Formula	Symmetry	Method	Remark	Predicted smallest direct gap including spin–orbit coupling (SOC) [eV]
SiP₂O₇NH₃	P3, No. 143	ML-HSE06	-	7.8
intermetallic Ta₂VPtSn₂	I4̄2d, No. 122	ML-HSE06	-	1.0
potassium magnesium uranium sulfide K₃Mg₂US₆	C2/m, No. 12	ML-HSE06	-	2.9
cerium protactinium oxide CePaO₄	R3̄m, No. 166	ML-r2SCAN	-	0.4
Na₃TaI₂F₆	C2/m, No. 12	ML-r2SCAN	-	3.0
Na₂SeBr₆	P3̄1m, No. 162	ML-HSE06	-	2.8
silver zinc bismuth selenide AgZnBiSe₃	P2₁/c, No. 14	ML-HSE06	-	1.1
CaGa₂TeO₆	Pm, No. 6	ML-HSE06	-	4.3
Cs₃SbTe₄	Pnma, No. 62	ML-r2SCAN+rVV10	-	1.1
Er₂SiO₅	C2/c, No. 15	ML-r2SCAN+rVV10	4f levels left out	5.3
Ca₃Tl₂TePb₃O₁₂	Pmmn, No. 59	ML-r2SCAN	-	1.8
cubic HfV₂O₇	Pa3̄, No. 205	ML-GW (G0W0 from r2SCAN)	-	4.8
ordered LiIn₀.₅Ga₀.₅Sb	C2/m, No. 12	ML-HSE06	-	0.6
Ca₂Al₂CuSbBr₄F₄	P3m1, No. 156	ML-r2SCAN+rVV10	-	1.7
barium bismuth aluminum oxide Ba₃BiAlO₆	P2₁/c, No. 14	ML-HSE06	-	3.4
Tl₅Se₂Br	P4/ncc, No. 130	ML-HSE06	-	0.7